Calculated results with some random noise added

1. polar orthorhombic HfO2, complex of Mg at a Hf site and N replacing an O atom: approximate HSE06 (remark: the host may rearrange around Mg_Hf–N_O(0); Mg_Hf–N_O(-1) has rearranged away from the named sites; the host may rearrange around Mg_Hf–N_O(-1)) transition level above valence band (0/-1) 2.23 eV
2. β-Ga2O3, Hf on the Ga site beside Cl substituting for O: approximate HSE06 (remark: the host may rearrange around Cl_O–Hf_Ga(0); at or just beyond a band edge in HSE06) transition level above valence band (+2/0) 4.86 eV
3. 4H-SiC, O on the C site next to a vacant Si site: approximate HSE06 0/-1 level relative to the VBM 2.11 eV
4. wurtzite AlN (P63mc), B in place of one Al atom next to Zr on the Al site: approximate HSE06 thermodynamic charge transition level (0/-1) from the valence band 4.88 eV
5. monoclinic ZrO2, strontium substituting for zirconium paired with tantalum at a zirconium site: approximate HSE06 (remark: the host may rearrange around Sr_Zr–Ta_Zr(+1)) location of ε(+1/-1) above the valence band edge 1.06 eV